{"compound": "film of P42/mnm SnO2 (110) on P-3m1 HfS2 (0001)", "method": "ML-r2SCAN+rVV10 with HSE06 band edges", "valence offset (film less substrate) [eV]": -2.19}
{"compound": "triclinic Rb2Ga2As2O7", "space_group": "P1, no. 1", "system": "migration of the Ga interstitial, ion charge: 2, path: the easiest", "method": "ML-r2SCAN on a learned potential's paths", "migration barrier [eV]": 0.68}
{"compound": "rhombohedral Cs4Tl3KBr8", "space_group": "R-3m, no. 166", "method": "ML-r2SCAN+rVV10", "mean electron mass [m_e]": 0.57}
{"compound": "K0.5Na0.5Nb0.5Sb0.5O3/SrZr0.5Hf0.5O3 on NaTaO3(001)", "method": "an ML model of a dielectric-dependent hybrid with spin–orbit coupling", "remark": "this method failed a lab check", "electron barrier from the first layer into the second [eV]": 1.33}
{"compound": "cubic Pt3Rh3S8", "space_group": "Fd-3m, no. 227", "method": "ML-r²SCAN", "energy of formation [eV/atom]": -0.51}
{"compound": "amorphous 64SnO2-22ZnO-14ZrO2 (mol%)", "method": "ML-r2SCAN+rVV10", "remark": "a learned potential made the glass", "density [g/cm³]": 6.27}
{"compound": "orthorhombic MgB2C2", "space_group": "Cmce, no. 64", "system": "Co_Mg", "method": "ML-r2SCAN with HSE06 band edges", "remark": "further charges may be stable", "transition level above valence band (0/-1) [eV]": 1.32}
{"compound": "interface of InAs with Ga0.8125Al0.1875Sb, pseudomorphic on GaSb(110)", "method": "ML-HSE06 with spin–orbit coupling", "remark": "this method failed a lab check", "electron barrier from the first layer into the second [eV]": 1.09}